Output of a DFT surrogate for materials that may not exist:

1. ordered Ga0.5Sc0.5N [P-4m2, No. 115]: ML-r²SCAN shifted to the HSE06 gap Abbe number 20
2. C5H4CaN2O5 [P-1]: ML-r²SCAN+rVV10 shifted to the HSE06 gap Abbe number 26
3. C18H18ClFeO [P-1, No. 2]: ML-r²SCAN+rVV10 shifted to the HSE06 gap Abbe number 28
4. NaF [Fm-3m, No. 225]: ML-r²SCAN shifted to the HSE06 gap Abbe number 101
5. NpZrCs2O6 [R-3, No. 148]: ML-r²SCAN shifted to the HSE06 gap + SOC Abbe number 25
6. Na3K2I5 [C2/m]: ML-r²SCAN shifted to the HSE06 gap + SOC Abbe number 25
7. TlZnP3O9 [Pbcm]: ML-r²SCAN shifted to the HSE06 gap Abbe number 51
8. Sn8H18N8O4S2 [P21/c]: ML-r²SCAN+rVV10 shifted to the HSE06 gap Abbe number 9
9. SnI4 [P21/c]: ML-r²SCAN+rVV10 shifted to the HSE06 gap Abbe number 8
10. Pb2Cu7As6O24 [P-1, No. 2]: ML-r²SCAN shifted to the HSE06 gap Abbe number 24
11. KAgF4 [I4/mcm]: ML-r²SCAN shifted to the HSE06 gap Abbe number 26
12. Ho3Al5O12 [Ia-3d]: ML-r²SCAN shifted to the HSE06 gap Abbe number 65
13. MoZn2Ti4Ra2O15 [P6_3, No. 173]: ML-r²SCAN shifted to the HSE06 gap Abbe number 23
14. NbTm3O7 [P-1, No. 2]: ML-r²SCAN shifted to the HSE06 gap Abbe number 34
15. CuPd(CN)4 [Cmcm]: ML-r²SCAN+rVV10 shifted to the HSE06 gap Abbe number 22
16. TlNaHClO3 [Cmc2_1, No. 36]: ML-r²SCAN shifted to the HSE06 gap + SOC Abbe number 23
17. La5C2Br9 [Pnma]: ML-r²SCAN+rVV10 shifted to the HSE06 gap Abbe number 10
18. CrCoSc2O6 [R3, No. 146]: ML-r²SCAN+U shifted to the HSE06 gap Abbe number 19
19. WNa4O2N2 [P-1, No. 2]: ML-r²SCAN shifted to the HSE06 gap Abbe number 21
20. ordered Li0.8Na0.2Cl [P3m1, No. 156]: ML-r²SCAN+rVV10 shifted to the HSE06 gap Abbe number 54
21. C9H9SO4 [Cm, No. 8]: ML-r²SCAN+rVV10 shifted to the HSE06 gap Abbe number 19
22. Si9H14Li4O4 [P2_1, No. 4]: ML-r²SCAN+rVV10 shifted to the HSE06 gap Abbe number 16
23. ScGaO3 [R-3c, No. 167]: ML-r²SCAN shifted to the HSE06 gap Abbe number 43
24. LiK2SiF6 [Fm-3m, No. 225]: ML-r²SCAN+U shifted to the HSE06 gap Abbe number 77